- HfCrIn2As2Au2O10 (space group R-3m, no. 166): ML-r2SCAN+rVV10 formation enthalpy -1.69 eV/atom